Estimated by a model fitted to DFT

Crystal; Theory; Remark; Work of separation [J/m²]
P63/mmc V2AlC(0001) on Fm-3m La(111); ML-predicted r²SCAN+rVV10; -; 3.16
Cmcm Hf3AlN(001) on R-3c Zr3O(11-23); ML-predicted r²SCAN+rVV10; -; 4.05
Imm2 Cu2GeTe3(010) on Fm-3m LaMg3(110); ML-predicted r²SCAN+rVV10; -; 1.56
Pm-3m Pd3Sn(110)/P63/mmc InGaO3(11-20); ML-predicted r²SCAN+rVV10; this method failed a lab check: work of separation; 1.67
P4/mmm titanium aluminide (001)/Fm-3m hafnium oxide (110); ML-predicted r²SCAN+rVV10; this method failed a lab check: work of separation; 2.63
gold(111) bonded to antifluorite-type lithium oxide (110); ML-predicted r²SCAN+rVV10; this method failed a lab check: a work of adhesion's change between two substrates; 0.91
hafnium(0001) bonded to V-terminated A15-type trivanadium silicide (001); ML-predicted r²SCAN+rVV10; this method has passed no lab check, and failed one on pairs that react; 3.94
R3m GeTe(11-20) on P4/nmm BaHCl(001); ML-predicted r²SCAN+rVV10; -; 0.33